Machine-learning estimates, not calculations

ML-estimated r2SCAN+rVV10 predicts that the K2MgH4(001)/AlP(100) interface has a work of separation of 1 J/m².

ML-estimated r2SCAN+rVV10 gives Ca(001) on SiC(11−20) (4H structure) (remark: this method failed its lab check) a work of separation of 2.3 J/m².

ML-estimated r2SCAN+rVV10 gives Im-3m Fe(110) on R-3m Ba2PCl(10-14) (remark: this method failed a lab check: work of separation) a work of separation of 1.7 J/m².

ML-estimated r2SCAN+rVV10 gives the Ti(0001)/Ba2ZnBi2(010) interface (remark: this method failed a lab check: work of separation) a work of separation of 1.6 J/m².

ML-estimated r2SCAN+rVV10 predicts that the VRh3(100)/Ta2AlC(0001) interface has a work of separation of 6.2 J/m².

ML-estimated r2SCAN+rVV10 gives Im-3m Li(110) on R-3 BaSnF6(11-20) (remark: this method failed a lab check: work of separation) a work of separation of 3.5 J/m².

ML-estimated r2SCAN+rVV10 predicts that Ibam V6Si5(010) on P-6m2 WC(10-11) has a work of separation of 4.6 J/m².

ML-estimated r2SCAN+rVV10 gives the ZrPtGe(001)/Mg2Si(111) interface (remark: this method failed a lab check: work of separation) a work of separation of 2.1 J/m².

ML-estimated r2SCAN+rVV10 gives the CrSb(10-10)/LaCu2(10-11) interface a work of separation of 1.9 J/m².

ML-estimated r2SCAN+rVV10 gives the ZnSe2(100)/InAs(110) interface a work of separation of 0.5 J/m².

ML-estimated r2SCAN+rVV10 predicts that the VP(10-10)/YB4(001) interface has a work of separation of 2.4 J/m².

ML-estimated r2SCAN+rVV10 predicts that P21/c Pt5Se4(001) on Fm-3m LaMg3(110) has a work of separation of 2.4 J/m².

ML-estimated r2SCAN+rVV10 gives the ZrSi2(010)/cubic ZnS(100) interface (remark: this method failed a lab check: work of separation) a work of separation of 2 J/m².

ML-estimated r2SCAN+rVV10 predicts that the ZrSi(001)/Ti2GaN(0001) interface has a work of separation of 3.9 J/m².

ML-estimated r2SCAN+rVV10 predicts that the NiGe(101)/CaTiO3(100) interface (remark: this method failed a lab check: work of separation) has a work of separation of 1.1 J/m².

ML-estimated r2SCAN+rVV10 predicts that the Sr2NBr(10-14)/Sm2O2Te(103) interface has a work of separation of 1 J/m².

ML-estimated r2SCAN+rVV10 predicts that the CaF2(110)/BaB2Se6(001) interface has a work of separation of 0.4 J/m².

ML-estimated r2SCAN+rVV10 predicts that the LiNbO3(11−20) (lithium niobate type)–Ru(0001) interface (remark: this method failed a lab check: a work of adhesion's change between two substrates) has a work of separation of 1.5 J/m².

ML-estimated r2SCAN+rVV10 predicts that the Ta3N5(110) (pseudobrookite type)–Sb(0001) interface (remark: this method failed its lab check) has a work of separation of 0.5 J/m².

ML-estimated r2SCAN+rVV10 gives Cmcm TiSi2(010) on P41212 SiO2(001) (remark: this method failed a lab check: work of separation) a work of separation of 2.6 J/m².

ML-estimated r2SCAN+rVV10 predicts that the LuIr2(110)/PrHg(110) interface has a work of separation of 3.4 J/m².

ML-estimated r2SCAN+rVV10 predicts that Fm-3m Cu(111) on P63/mmc Zr(10-10) has a work of separation of 3.5 J/m².

ML-estimated r2SCAN+rVV10 gives the LaCd(100)/Bi2TeO6(010) interface (remark: this method failed a lab check: work of separation) a work of separation of 6.7 J/m².

ML-estimated r2SCAN+rVV10 gives P213 CoSi(100) on P63/mmc Ti2GaC(0001) a work of separation of 4.6 J/m².